Predictions of a model fitted to DFT for known or invented materials (not simulated directly):

ML-r2SCAN+rVV10 with HSE06 band edges run on ordered Cd₀.₅Zn₀.₅Se (#8), nitrogen-on-selenium substitution (N(Se)) (remark: further charges may be stable) finished: (0/-1) acceptor level below the conduction band = 1.78 eV